body-centered cubic Mo, isolated Te solute atom by ML-r²SCAN → heat of solution from its element 1.59 eV
PtGe in Pnma by ML-r²SCAN (remark: without LO-TO splitting) → highest zone-center phonon 239 cm-1
Sr3V2S8 in R-3m by ML-r2SCAN+rVV10 → electron effective mass 2.07 m_e
CuAu(101) deposited on polar orthorhombic hafnia-type HfO2(210) by ML-r2SCAN+rVV10 with HSE06 band edges → electron barrier 2.97 eV
AuPd2Se2 in P63cm by ML-r²SCAN → formation energy -0.18 eV/atom
SiGe(110)/Be5Au interface by ML-r²SCAN → interface energy 0.98 J/m²
amorphous Al0.8Sc0.2O1.5/SiGe by ML-r2SCAN with hybrid band edges (remark: a learned potential made the glass; this method failed a lab check) → electron barrier 2.23 eV
Pt2TcO6 in P-31m, O vacancy by ML-DD-RSH-CAM (remark: further charges may be stable) → transition level above valence band (0/-1) 1.44 eV
CuZnMo2O8 in P1 by ML-r²SCAN → shear modulus 31.4 GPa
Ba2CuRu3Al4 in P-4m2 by ML-r²SCAN → estimated band gap 0.00 eV
Si(110)/LaPb3 interface, with Sn segregation by ML-r²SCAN → interface energy 0.58 J/m²
Na15Sm2BiTe10 in C2, (011) surface by an ML model of the study of adsorption in HSE06 (starting from r2SCAN's structures) → adsorption energy of H by HSE06 0.10 eV
BaSe3(100)/InP(110) stack by ML-r2SCAN+rVV10 with HSE06 band edges → valence offset (film less substrate) -0.25 eV
FeRu2OsGeSi3 in P21, (101) surface by ML-RPBE → adsorption energy of H by RPBE -0.36 eV
Sr3CuSb2O9 in C2/m by ML-r²SCAN → electron effective mass 0.61 m_e
Ti3O2 in R-3c by ML-r2SCAN+rVV10 → formation energy -2.32 eV/atom
monolayer HfS2 on Nb(110) by ML-r2SCAN+rVV10 with HSE06 band edges (remark: this method failed a lab check) → electron barrier 0.44 eV
Ge–P–Te–Se glass (16 at.% Ge, 14 at.% P, 21 at.% Te and 49 at.% Se) by ML-r2SCAN+rVV10 (remark: a learned potential made the glass) → density 4.36 g/cm³
ordered Al0.6Ga0.4 in P4/mbm by ML-r²SCAN → formation energy 0.11 eV/atom
Fe2Co7Hg4Ge in Amm2, (100) surface by ML-r²SCAN → work function 4.39 eV
InxGa1−xAs (x = 0.125)/Al0.75Ga0.25As0.5P0.5 interface on AlP(110) by ML-HSE06 + SOC (remark: this method failed a lab check) → electron barrier from the first layer into the second -0.08 eV
Ni3P(110)/cubic GaN(100) stack by ML-r2SCAN+rVV10 (remark: this method failed a lab check) → work of separation 3.38 J/m²
GaAs(100)/MgNb2O6(100) stack by ML-r2SCAN+rVV10 with HSE06 band edges → valence offset (film less substrate) 4.16 eV
AcAg11 in I41/amd by ML-r²SCAN → bulk modulus 88 GPa
amorphous Al0.7Ti0.3N1.1/4H-SiC by ML-r2SCAN with hybrid band edges (remark: a learned potential made the glass; this method failed a lab check) → electron barrier -0.26 eV
amorphous Ge21Te38S31Se10 by ML-r²SCAN (remark: a learned potential made the glass) → static dielectric constant 13.2
Y3Hf16Fe2Ru15 in P4/mmm, (102) surface by ML-r²SCAN → work function 3.91 eV
Ca8AlIn2 in Imma by ML-r²SCAN → plasma frequency 1.65 eV
SrNd2Mn2O7 in I4/mmm, interchange of one Sr atom and one Nd atom, charge: 0 by ML-r2SCAN+U → energy to exchange two nearby atoms 0.47 eV
TiN(001) deposited on Y2SiO5(−111) by ML-r2SCAN+rVV10 with HSE06 band edges → electron barrier 2.01 eV
Ni3Be electrode on amorphous ZrO2 by ML-r²SCAN (remark: a learned potential made the glass; this method failed a lab check) → effective work function 4.33 eV
CdAlI4 in P-1, (001) surface by ML-RPBE → adsorption energy of O by RPBE 1.90 eV